Estimates, from a fitted model

Columns: ML-estimated band gap energy [electron-volts]; ML-estimated volume per atom [Å^3]; ML-estimated H_V [GPa]; ML-estimated Debye θ [K]; ML-estimated formation energy [eV/atom]
Ca₅Ta₁₁S₃₀: 1.18 21.6 2.70 240 -1.41
BiTeCl₀.₉₉Br₀.₀₁: 0.70 32.2 0.92 150 -0.56
CdS₀.₅₇Te₀.₄₃: 1.63 28.4 0.96 180 -0.64
Ge₀.₂Te₀.₅₁Pb₀.₄₉Se₀.₈: 0.58 29.1 0.99 150 -0.32
La₂AlRhO₆: 2.31 11.74 12.3 480 -3.07
Al0.9In0.1S1.88CuTe0.12: 2.93 19.23 3.67 350 -0.93
CuGa₀.₅₆In₀.₄₄Se₂ (I4̄2d): 1.29 22.9 2.76 240 -0.55
Cs₃Gd₃NCl₉: 4.54 30.4 1.26 170 -2.43